Output of a DFT surrogate for possibly hypothetical materials (not calculations)

Calculations on Bi2(CO3)3 [Cm, #8] with ML-DFT (r2SCAN) yield a m_h* of 2.25 m0. With ML-DFT (r2SCAN), we obtain for a neutral Ir vacancy in IrNi2 [Pnma, #62] (Ir-rich conditions) an energy of formation of 1.50 eV. With ML-DFT (r2SCAN), we obtain for Ti3NbMn8 [P4122, #91] a B_0 of 87 GPa. Calculations on IrCrO3 [R3c, #161] with ML-r²SCAN+U yield an effective mass of electrons of 2.69 m0. With ML-HSE06 with spin–orbit coupling, we obtain for the junction between Ge0.40625Si0.59375 and Ge0.15625Si0.84375, pseudomorphic on InP(001) (remark: this method failed a lab check) a valence band offset ΔE_v (positive if lower in Si0.84375Ge0.15625) of 0.12 eV. With ML-r²SCAN with HSE06 band edges, we obtain for ScZn12 on BP(001) (remark: this method failed a lab check) an n-type SBH of 0.95 eV. Calculations on PdAs2S4 [C2/m, #12] with ML-r²SCAN+rVV10 yield a m_h* of 0.77 m0. With ML-DFT (r2SCAN), we obtain for Cs2CuNbS4 [Imm2] a shear modulus of elasticity of 8.0 GPa. With ML-DFT (r2SCAN), we obtain for a dilute Ru dopant in Mn [Fm-3m, #225] an enthalpy of dissolution of the solute from its elemental form of -0.51 eV. With ML-DFT (r2SCAN), we obtain for Hf3O4 [Imm2, #44] an estimated bandgap energy of 0.00 eV. With ML-DFT (r2SCAN), we obtain for Pt3W on amorphous HfSiO4 (remark: a learned potential made the glass; this method failed a lab check) an effective work function of 5.04 eV. With ML-DFT (r2SCAN), we obtain for Pd3W in contact with amorphous ZrO2 (remark: a learned potential made the glass; this method failed a lab check) an effective work function of 4.48 eV. With ML-hybrid DFT (HSE06), we obtain for Ba4UN4 [C2, #5] an estimated bandgap energy of 0.00 eV. With ML-DD-r²SCANH with spin-orbit coupling, we obtain for BaBi2ZnO5 [I4/mcm, #140] an estimated bandgap energy of 2.88 eV. With ML-DFT (r2SCAN), we obtain for Pd9PtAu2 [P4/mmm, #123] an ω_p of 5.27 eV. Calculations on amorphous Al35As26Y20P19 oxide with ML-r²SCAN+rVV10 (remark: a learned potential made the glass) yield a formation energy of -2.77 eV/atom. With ML-hybrid DFT (HSE06), we obtain for a (1 2 2) slab of TlSrYSe4 [Ama2, #40] (from the bulk band edges) an IP of 5.73 eV. Calculations on the junction between In0.4375Al0.5625As0.625Sb0.375 and GaSb, pseudomorphic on InP(001) with ML-HSE06 with spin–orbit coupling (remark: this method failed a lab check) yield a conduction band offset ΔE_c (positive if lower in In0.4375Al0.5625As0.625Sb0.375) of 0.15 eV. With an ML model of a dielectric-dependent hybrid with spin–orbit coupling, we obtain for the junction between β-In0.5Al1.5O3 and β-Al0.25In0.25Ga1.5O3, pseudomorphic on β-Al1.25Ga0.75O3(001) (remark: this method failed a lab check) a conduction band offset ΔE_c (positive if lower in β-Al1.5In0.5O3) of -0.78 eV. With ML-r²SCAN+rVV10, we obtain for non-crystalline AlSiLaOxNy (Al:Si:La = 67:25:8, O:N = 51:49) (remark: a learned potential made the glass) a Young's modulus (Y) of 172 GPa. Calculations on ordered TcGa0.5Al0.5Ge [C2, #5] with ML-HSEsol yield a static relative permittivity of 50.7. Calculations on bilayer ScOBr with ML-r²SCAN+rVV10 (remark: this method failed a lab check) yield a work of adhesion of 0.213 J/m2. Calculations on InBF4 [Pmn21, #31] with ML-hybrid DFT (HSE06) yield a high-frequency dielectric constant of 2.40. Calculations on half-Heusler ZrCoBi with ML-DFT (r2SCAN) yield an isotopically pure average lattice thermal conductivity at room temperature (r2SCAN, BTE) of 18.8 W/(m K).